{"compound": "amorphous Si0.58Ca0.3B0.12O0.519N0.747", "method": "ML-r2SCAN+rVV10", "remark": "a learned potential made the glass", "formation energy E_f [eV/atom]": -1.95}
{"compound": "strontium manganese oxide (SrMnO2)", "space_group": "No. 152", "system": "(20-21) slab", "method": "ML-RPBE", "RPBE ΔE_ads(*N) [eV]": 0.61}
{"compound": "ZrO2(111) (Fm-3m)/BaMg2Bi2(10-11) (P-3m1) stack", "method": "ML-r2SCAN+rVV10", "remark": "this method failed a lab check", "work of separation per unit area [J m-2]": 0.57}
{"compound": "Zn2I5Cl", "space_group": "No. 11", "system": "temperature: 300 K", "method": "ML-r2SCAN+rVV10", "isotopically pure lattice thermal conductivity [W/(m·K)]": 0.41}
{"compound": "Al(111)–wurtzite-type ZnO(11−20) interface", "method": "ML-r2SCAN+rVV10", "remark": "this method failed a lab check", "interface separation energy [J m-2]": 1.53}
{"compound": "InGaSb2(100) (P-4m2) [zincblende (110)]/ZnSiAs2(100) (I-42d) heterostructure", "method": "ML-r2SCAN+rVV10 with HSE06 band edges", "valence band step from ZnSiAs2 to InGaSb2 [eV]": 0.51}
{"compound": "Mg2Sr2Al3 intermetallic", "space_group": "No. 187", "method": "ML-DFT (r2SCAN)", "formation enthalpy [eV/atom]": -0.16}
{"compound": "Mg4Fe4Co3Ni intermetallic", "space_group": "No. 160", "method": "ML-DFT (r2SCAN)", "plasma frequency [eV]": 4.62}
{"compound": "monolayer PbI2 on Ir(111)", "method": "ML-r2SCAN+rVV10", "unrelaxed work of separation W_sep [J m-2]": 0.45}
{"compound": "Ba3P2O8(0001) (R-3m)/GeO2(10-10) (P3121) heterostructure, fit 2", "method": "ML-r2SCAN+rVV10 with HSE06 band edges", "valence band step from GeO2 to Ba3P2O8 [eV]": 1.88}
{"compound": "HfO2 with a crystalline WYC2 overlayer", "method": "ML-DFT (r2SCAN)", "remark": "a learned potential made the glass; this method failed a lab check", "effective metal work function [eV]": 3.83}
{"compound": "Mn2Zn5Ge", "space_group": "Pbam", "system": "(201) surface", "method": "ML-RPBE", "RPBE ΔE_ads(*O) [eV]": 0.03}